Machine-learning estimates, not calculations

1. θ-Al2O3, nearest-neighbour configuration of one C atom in place of a host Al atom and interstitial O: ML-predicted HSE06 neutral binding energy 3.19 eV
2. silicon, first-neighbour pair formed by an interstitial H atom and interstitial Cu: ML-HSE06 binding energy evaluated at the conduction band's bottom 1.18 eV